Values estimated by a neural network

ML-DFT (r2SCAN) run on CrMo2Ta (space group #216) finished: Drude plasma frequency = 6.16 eV
ML-r²SCAN+rVV10 run on a-Al–Si (75 at.% Al and 25 at.% Si, density 2.475 g/cm³) (remark: a learned potential made the glass) finished: Young's modulus = 109 GPa
an ML model of the study of a defect (r²SCAN+rVV10, against HSE06's band edges, with one trapped carrier's self-interaction removed) run on BrGeP (space group #62), Se_Br (remark: further charges may be stable) finished: defect formation enthalpy at mid-gap EF under the growth conditions most favourable to the defect = 0.95 eV
ML-r²SCAN+rVV10 run on Na4S8ScY3 (space group #166) finished: formation energy from the elements = -2.12 eV per atom
ML-HSE06, on the structure from r²SCAN run on bismuth tetratitanate (space group #161) finished: ε∞ (HSE06) = 5.84
ML-DFT (r2SCAN) run on ZrSi2 on Ge(111) finished: interfacial energy = 0.55 J/m^2
an ML model of a dielectric-dependent hybrid + spin-orbit coupling run on β-Al0.5In0.25Ga1.25O3/β-Al1.25In0.25Ga0.5O3 on β-AlGaO3(−201) (remark: this method failed a lab check) finished: valence-band edge of the first layer above that of the second layer = 0.29 eV
ML-r²SCAN+rVV10 run on KSrCuBi (space group F-43m) (remark: without LO-TO splitting) finished: highest phonon wavenumber at q = 0 (without LO–TO splitting) = 136 cm⁻¹
ML-DFT (r2SCAN) run on CuGa4Mg2Ni (space group #38), V_Ga⁰, gallium chemical potential at its upper limit finished: energy of formation = 1.17 eV
ML-r²SCAN+rVV10 with HSE06 band edges run on CdSe(0001)B (P6_3mc)/Bi2Se3(0001) (R-3m) stack, fit 2 finished: valence-band edge of the film above that of the substrate = 0.48 eV
ML-r²SCAN+D4 run on Al16ErFe32Yb3 (space group #139) (remark: 4f levels left out) finished: predicted band gap Eg = 0.00 eV
ML-DFT (PBEsol) run on BiPdSb (space group #216) finished: predicted band gap Eg = 0.00 eV
ML-DFT (r2SCAN) run on Re5TcZr3 (space group #166), (01-12) slab finished: specific surface energy = 2.95 J/m^2
ML-DFT (r2SCAN) run on SrB2C2 (space group I4/mcm) finished: average electron effective mass = 0.43 mₑ
ML-hybrid DFT (HSE06) run on calciotantite (CaO11Ta4), (10-11) slab, from the bulk band edges finished: ionization potential (IP) = 8.20 eV
ML-r²SCAN+rVV10 with HSE06 band edges run on Fm-3m Au(110) on Immm Na2PtO2(011) (remark: this method failed a lab check) finished: electron Schottky barrier = 2.37 eV